Note: every value here is a machine-learned estimate of the named method's result; none was calculated or measured. Some random noise has been added.

Our ML-predicted r2SCAN estimate of the minimum segregation energy (interface minus semiconductor interior, at the most favourable site) for the Sb-on-Si substitution placed at the Sr5Si3-on-SiGe(001) interface (remark: an idealized interface) is -1.9 eV.
Estimated defect-pair binding energy (all species neutral, positive for attraction) for a pair of adjacent defects in Si2N2O (Cmc21) comprising the Be-on-Si substitution and interstitial Mo (ML-predicted HSE06): about 5.8 eV.
Modelling a defect pair in bulk hexagonal BN with the H_N substitutional defect next to one P atom in place of a host B atom with ML-predicted HSE06, one finds that the binding energy (drop in energy from two distant neutral defects to one neutral pair) is 5.9 eV.
The ML-predicted HSE06 number for the binding energy (neutral pair relative to its separate neutral parts, positive if bound) of La at a site normally held by Ga adjacent to one W atom in an interstitial position in zinc-blende GaAs is about 1.24 eV.
Question: For an overlayer of Au(111) on NbSi2(11-21) (C40 structure) with 7.8e14 atoms/cm² of B at the buried interface (remark: not checked against measurements), what is the relaxed separation work in ML-predicted r2SCAN? Answer: 1.9 J/m2.
Within ML-predicted r2SCAN, the work of separation for Ir(111) deposited over O at a coverage of 1/4 ML on Nb2O5(110) (B-type pentoxide structure) (remark: not checked against measurements) comes to 0.20 J/m².
The predicted association energy (energy released on pairing, with all species neutral) for the nearest-neighbour pair of Zr occupying one Si site and Se substituting for Ge in SiGe, ordered as zinc blende (the real alloy is random), using ML-predicted HSE06, is 1.2 eV.
